Estimates, from a fitted model

Columns: ML-estimated mean atomic volume [Å³ per atom]; ML-estimated thermal conductivity k [W/(m K)]; ML-estimated bulk modulus B [GPa]
TeAs2H16C6I2 13.66 1.7 9.8
TcB6P2H18I2 12.56 2.4 11.8
Cs2NiCdC6N6 19.89 1.4 33.6
CoH10N2OF5 8.22 1.8 30.6
TbNO4 12.21 3.4 88
La2Zr1.9Ce0.1O7 14.25 2.1 165
Mo2Cl7O 24.0 1.5 15.7
TiBaGe3O9 14.12 2.0 101
trigonal AlLi3O3 (P-3c1) 9.23 6.2 92
HfRb2I6 42.3 0.50 12.1
H9OsO7Cl2 11.33 1.9 15.1
LaScAs2H5NO9 11.72 1.3 49.7
K2Se2Bi 33.6 0.68 21.7
Pt3Na 15.84 41 173
LiH5C5BrN3O3 11.58 1.9 12.3
B4S3 12.74 27 78
MoP2H6NO8 10.13 2.1 26.2
PtNaF6 13.47 1.9 23.6
FeSm8O13Cl 14.87 2.2 138
KY3GeS7 21.9 1.2 58
monoclinic Ba2HCu3S5 (C2/m) 20.3 0.9 47.9
NaSrAl0.7Cr0.3F6 13.42 1.7 58
RbMn2S2 23.7 1.9 29.6
AgH8C6ClN2 10.81 1.6 13.0